Output of a DFT surrogate (not simulated directly).

strontium zirconium vanadium oxide (SrZrV$_2$O$_8$) (I$\bar{4}$m2, #119) was studied in ML-r²SCAN (remark: without LO-TO splitting), where its highest phonon wavenumber at q = 0 (without LO–TO splitting) equals 937 1/cm.
Within ML-r2SCAN and r2SCAN+rVV10, Sr$_2$OTe (P4/nmm, #129) is found to have an electronic contribution to the dielectric constant of 4.77.
The (010) surface of YCoNiH$_4$Ir$_4$ (P2/m, #10) was studied in ML-r²SCAN, where its workfunction equals 4.33 eV.
Within an ML model of a learned potential, amorphous Si51Mg32Ti11Sc6 oxide is found to have a ρ$_{mass}$ of 2.68 g/cm3.